{"compound": "a-Ga0.61Ti0.26Sn0.13Ox", "method": "ML-r²SCAN", "remark": "a learned potential made the glass", "static dielectric constant": 14.7}
{"compound": "amorphous In43Ga32Zn25 oxide", "method": "ML-r²SCAN", "remark": "a learned potential made the glass", "static dielectric constant": 14.1}
{"compound": "amorphous Si55Al39Sr6 oxide", "method": "ML-r²SCAN", "remark": "a learned potential made the glass", "static dielectric constant": 5.65}
{"compound": "amorphous Si42Pt26H32 at 2.362 g/cm³", "method": "ML-r²SCAN", "remark": "a learned potential made the glass", "static dielectric constant": 14.9}
{"compound": "a-Hf0.75Ta0.25O0.85N0.85", "method": "ML-r²SCAN", "remark": "a learned potential made the glass", "static dielectric constant": 25.6}
{"compound": "a-(TeO2)0.864(Ta2O5)0.136", "method": "ML-r²SCAN", "remark": "a learned potential made the glass", "static dielectric constant": 23.5}
{"compound": "a-Si33As26Se41", "method": "ML-r²SCAN", "remark": "a learned potential made the glass", "static dielectric constant": 8.3}
{"compound": "a-(Nb2O5)0.307(TiO2)0.444(GeO2)0.248", "method": "ML-r²SCAN", "remark": "a learned potential made the glass", "static dielectric constant": 20.2}
{"compound": "amorphous Si87Co8Sr5 oxynitride with 59% N", "method": "ML-r²SCAN", "remark": "a learned potential made the glass", "static dielectric constant": 7.7}
{"compound": "a-(GeO2)0.75(BaO)0.25", "method": "ML-r²SCAN", "remark": "a learned potential made the glass", "static dielectric constant": 9.4}
{"compound": "a-(Al2O3)0.439(CaO)0.561", "method": "ML-r²SCAN", "remark": "a learned potential made the glass", "static dielectric constant": 10.0}
{"compound": "a-(SiO2)0.837(Al2O3)0.11(P2O5)0.052", "method": "ML-r²SCAN", "remark": "a learned potential made the glass", "static dielectric constant": 4.19}